Estimates, from a fitted model

ML-estimated band gap [electron volts]
Cs2Cd3S4 | 3.2
GeO0.4Se1.6 | 2.4
Zn0.89Mn0.11S | 3.5
Tb4S3O4 | 2.5
Cd3In2S6 | 2.5
PtFeSbO6 | 1.8
Rb2FeAgBr6 | 1.5
Al0.12Ga0.19B0.19In0.5P | 1.8
Nb4Se9Cl8 | 1.4
SrLaAsO | 1.6
Ca2As2S5 | 2.2
Zn2GaO4 | 3.3
Cs2AgBi0.7Sb0.3Br6 | 2.1
Cs2AgBi0.11Sb0.89I6 | 1.7
CdAlSbSe | 1.5
Zn0.18Hg0.82Se | 0.43
EuS0.68O0.32F | 2.1
Ce0.85La0.15O2 | 3.2
HgICl | 3.1
LaCs5Sn2Se8 | 2.2
Ba3Ir2O7 | 0.21
AgTa(PSe3)2 | 1.2
Cu2GeSe1.3O1.7 | 1.4
Sb0.3Bi0.7SeI | 1.4